Values estimated by a neural network for known or invented materials (not calculations)

When the (10-2) face of F8GaLa2 (C2/c, monoclinic) (from the bulk band edges) is calculated with ML-r2SCAN+U, the E_vac − E_VBM is 6.54 eV.

We ran ML-r2SCAN with HSE06's shift on amorphous Cr81Zr13Si6 oxide (remark: a learned potential made the glass; this method failed a lab check) and found that its predicted optical band gap (Tauc) is 3.79 eV.

We ran ML-r²SCAN on Hf2SnTm (Cmcm, orthorhombic) and found that its G-modulus is 52 GPa.

When Zr(CrO4)2 (Pnma) is calculated with ML-r2SCAN+rVV10, averaged at 300 K, the mean hole effective mass m_h* is 5.1 m_e.

We ran ML-r²SCAN on a dilute Si solute in Cr (Im-3m) and found that its solution energy relative to the elemental solute is -0.51 eV.

When AcGd7B6C8 (P4/mmm) is calculated with ML-r2SCAN, quasi-harmonic to first order, the r²SCAN orientation-averaged coefficient of linear thermal expansion at 300 K is 7.2 10⁻⁶/K.

When GaN covered by Ca2Er2O5 is calculated with ML-r2SCAN with hybrid band edges (remark: a learned potential made the glass; this method failed a lab check; 4f levels left out), the conduction band discontinuity (Ca2Er2O5 minus GaN) is 1.24 eV.

When BO3Y (R-3, rhombohedral) is calculated with ML-HSE06 with spin-orbit coupling, the predicted band gap E_g is 6.89 eV.